According to ML-hybrid DFT (HSE06), Zn5As2S10 in C2 has a predicted band gap of 2.52 eV.
At the ML-hybrid DFT (HSE06) level, rhombohedral BaSrAl₄O₂(BO₃)₄ in R3̄ shows a predicted band gap of 6.49 eV.
At the ML-hybrid DFT (HSE06) level, orthorhombic CrAlP in Pbcn shows a predicted band gap of 0.21 eV.
At the ML-hybrid DFT (HSE06) level, hexagonal Tb₃NiAlO₇ in P6₃ (remark: 4f levels left out) shows a predicted band gap of 4.74 eV.
According to ML-hybrid DFT (HSE06), monoclinic Ru₂PS₃ in P2₁ has a predicted band gap of 0.55 eV.
According to ML-HSEsol, monoclinic ScTi₂Tl₅Se₂S₆ in C2/c has a predicted band gap of 2.25 eV.
According to ML-PBE0, tetragonal Al₂PAt₂Br in I4̄ has a predicted band gap of 3.33 eV.
According to ML-hybrid DFT (HSE06), CoPtSbO6 in P-31c has a predicted band gap of 0.34 eV.
At the ML-hybrid DFT (HSE06) level, tetragonal C₈H₁₆CaO₉P₂ in P4₂/mnm shows a predicted band gap of 6.34 eV.
According to ML-hybrid DFT (HSE06), NiTeO2F2 in Amm2 has a predicted band gap of 4.64 eV.
At the ML-HSEsol level, monoclinic CaCd₇O₈ in Cm shows a predicted band gap of 1.57 eV.
At the ML-hybrid DFT (HSE06) level, orthorhombic NaAgIn₂S₄ in Pbcn shows a predicted band gap of 1.87 eV.
According to ML-hybrid DFT (HSE06), monoclinic La₂I₅Cl in Pm has a predicted band gap of 3.35 eV.
According to ML-hybrid DFT (HSE06), orthorhombic Cs₂BiSb₂ in Fmmm has a predicted band gap of 0.45 eV.
According to ML-hybrid DFT (HSE06), orthorhombic Pd₇Ge₃O₂₀ in Cmmm has a predicted band gap of 1.48 eV.
According to ML-hybrid DFT (HSE06), Mg3CdHgSe5 in R3m has a predicted band gap of 1.52 eV.